{"formula": "Fe4Pt5Al", "sg": "P4/mmm", "case": "(211) surface", "xc": "an ML model of the study of adsorption in HSE06 (starting from r2SCAN+rVV10's structures)", "adsorption energy of S by HSE06 [eV]": -1.9}